{"formula": "antimony in copper at 400 K", "xc": "ML-DFT-r2SCAN", "GB segregation free energy [eV]": -0.8}
{"formula": "Mn in Al at 800 K", "xc": "ML-DFT-r2SCAN", "GB segregation free energy [eV]": -0.1}